Surrogate-model predictions

ML-r²SCAN+rVV10 gives P21/c Pd7Se2(10-1) on Fm-3m PbTe(100) (remark: this method failed a lab check: work of separation) an interfacial work of separation of 1.35 J/m2. ML-r²SCAN+rVV10 gives R-3m Ti5Al2C3(0001) on I4/mcm CuAl2(101) an interfacial work of separation of 3.69 J/m2. ML-r²SCAN+rVV10 gives Al(001) on W5Si3(101) (W5Si3 structure) (remark: this method has passed no lab check, and failed one on pairs that react) an interfacial work of separation of 3.24 J/m2. ML-r²SCAN+rVV10 predicts that P63/mmc Tm(0001)/Pm-3m ZrIr3(111) has an interfacial work of separation of 4.17 J/m2. ML-r²SCAN+rVV10 gives I4/mmm WSi2(110)/Fd-3m Ge(110) (remark: this method failed a lab check: work of separation) an interfacial work of separation of 2.25 J/m2. ML-r²SCAN+rVV10 gives R-3m NaTmS2(10-14)/Pm-3m BaSnO3(110) an interfacial work of separation of 0.94 J/m2. ML-r²SCAN+rVV10 gives P6/mmm YGa2(0001)/P4/nmm InBi(102) an interfacial work of separation of 1.77 J/m2. ML-r²SCAN+rVV10 predicts that P63/mmc Ti3Al(0001)/P63/mmc Hf(0001) has an interfacial work of separation of 4.09 J/m2. ML-r²SCAN+rVV10 predicts that Fm-3m Co2FeGa(111)/Fm-3m Pt(111) has an interfacial work of separation of 4.63 J/m2. ML-r²SCAN+rVV10 predicts that Pm-3m NdHg(111) on Fm-3m Rb2O(110) (remark: this method failed a lab check: work of separation) has an interfacial work of separation of 1.23 J/m2. ML-r²SCAN+rVV10 gives Fm-3m NdSe(100)/C2/m Ga4GeO8(001) (remark: this method failed a lab check: work of separation) an interfacial work of separation of 1.93 J/m2. ML-r²SCAN+rVV10 predicts that F-43m BAs(110)/I4/mmm Ba2ZrS4(101) has an interfacial work of separation of 0.66 J/m2. ML-r²SCAN+rVV10 gives Fd-3m LaNi2(111) on R-3m TlSbTe2(0001) (remark: this method failed a lab check: work of separation) an interfacial work of separation of 1.72 J/m2. ML-r²SCAN+rVV10 predicts that Fddd Ag2SO4(001) on P63/m Si3N4(10-10) has an interfacial work of separation of 1.75 J/m2. ML-r²SCAN+rVV10 predicts that P4/mmm MnAl(201)/P21/c PrCuS2(001) (remark: this method failed a lab check: work of separation) has an interfacial work of separation of 1.71 J/m2. ML-r²SCAN+rVV10 gives Pm-3m Ba3SnO(110) on Fm-3m Co2MnAl(110) an interfacial work of separation of 1.25 J/m2. ML-r²SCAN+rVV10 gives Fd-3m YRh2(111)/Fm-3m Au(111) an interfacial work of separation of 3.22 J/m2. ML-r²SCAN+rVV10 predicts that Pnma Cr3C(010)/P63/mmc Ti3Al(0001) has an interfacial work of separation of 5.36 J/m2. ML-r²SCAN+rVV10 predicts that Pm-3n W(110) on R-3m RbHoS2(0001) (remark: this method failed a lab check: work of separation) has an interfacial work of separation of 0.43 J/m2. ML-r²SCAN+rVV10 predicts that I4/mcm Zr2Si(101)/P-6m2 MoP(10-11) has an interfacial work of separation of 3.96 J/m2. ML-r²SCAN+rVV10 gives Pm-3m Pd3Sn(100)/P4/nmm SrHCl(001) (remark: this method failed a lab check: work of separation) an interfacial work of separation of 0.75 J/m2. ML-r²SCAN+rVV10 gives P21/c MoO2(010) on Fm-3m Pt(100) an interfacial work of separation of 1.82 J/m2. ML-r²SCAN+rVV10 predicts that Ti(0001) on MoB(112) (α-MoB structure) (remark: this method has passed no lab check, and failed one on pairs that react) has an interfacial work of separation of 5.15 J/m2. ML-r²SCAN+rVV10 gives P63/mmc Hf2S(10-10) on Fm-3m Co2MnSi(211) an interfacial work of separation of 2.62 J/m2. ML-r²SCAN+rVV10 predicts that P63/mcm Y5Si3(10-10)/P63mc KSnAs(10-10) (remark: this method failed a lab check: work of separation) has an interfacial work of separation of 1.65 J/m2. ML-r²SCAN+rVV10 gives C2/m TiO(20-1)/I4/mmm ZrH2(101) an interfacial work of separation of 2.02 J/m2. ML-r²SCAN+rVV10 predicts that Pm-3m LaSn3(110)/Pnma Pd3B(001) has an interfacial work of separation of 2.25 J/m2. ML-r²SCAN+rVV10 predicts that Cmc21 Bi2SiO5(110)/R-3 CaSnO3(10-14) has an interfacial work of separation of 1.15 J/m2. ML-r²SCAN+rVV10 predicts that CuPd(110) on Ti-ended Ti3SiC2(0001) (312 MAX structure) (remark: this method has passed no lab check, and failed one on pairs that react) has an interfacial work of separation of 4.73 J/m2. ML-r²SCAN+rVV10 predicts that R-3m MoB2(10-14)/Pnma SnS(100) (remark: this method failed a lab check: work of separation) has an interfacial work of separation of 0.93 J/m2. ML-r²SCAN+rVV10 gives P6/mmm YGa2(10-11)/P6/mmm YCo5(10-10) an interfacial work of separation of 3.33 J/m2. ML-r²SCAN+rVV10 gives P42/mnm MoO2(100) on I41md NbP(001) an interfacial work of separation of 3.06 J/m2.